Surrogate-model predictions

Calculations on P63mc MoN(11-20) on P63/mmc Nb2AlC(0001) with surrogate r2SCAN+rVV10 yield an interface separation energy of 4.5 J/m^2. With surrogate r2SCAN+rVV10, we obtain for Fm-3m Ni(110) on F-43m BeSe(110) (remark: this method failed a lab check: work of separation) an interface separation energy of 1.6 J/m^2. Calculations on Ba$_2$ZrS$_4$(001) [I4/mmm] covered by MgAu(100) [Pm$\bar{3}$m] with surrogate r2SCAN+rVV10 (remark: this method failed a lab check: work of separation) yield an interface separation energy of 1 J/m^2. With surrogate r2SCAN+rVV10, we obtain for silicon disulfide (010) [Ibam] covered by antimony trisulfide (100) [Pnma] an interface separation energy of 0.2 J/m^2. Calculations on chromium aluminum carbide (0001) [P6$_3$/mmc] covered by iridium monosilicide (011) [Pnma] with surrogate r2SCAN+rVV10 yield an interface separation energy of 4.3 J/m^2. With surrogate r2SCAN+rVV10, we obtain for lithium phosphide (0001) [P6$_3$/mmc] covered by lanthanum oxyfluoride (101) [P4/nmm] an interface separation energy of 1.3 J/m^2. With surrogate r2SCAN+rVV10, we obtain for Pm-3m NbRh3(111) on P6/mmm ScB2(0001) an interface separation energy of 6 J/m^2. With surrogate r2SCAN+rVV10, we obtain for barium aluminate (0001) [P6$_3$22] covered by TiRu(111) [Pm$\bar{3}$m] (remark: this method failed a lab check: work of separation) an interface separation energy of 2.2 J/m^2.